Mg1 O6 Os1 Sr2 [I4/m, #87] by ML-r2SCAN → shear elastic modulus 68 GPa
Li1 Se3 Sn1 Y1 [C2/m, #12] by ML-r2SCAN → estimated E$_{gap}$ 1.19 eV
Hf1 Mn2 Na2 S4 (20$\bar{1}$) surface [C2/m, #12], from the bulk band edges by ML-HSE06 → ionisation energy 3.96 eV
amorphous Sb$_{40}$As$_9$Se$_{45}$Te$_6$ by ML-r2SCAN (remark: a learned potential made the glass) → static k value 30.1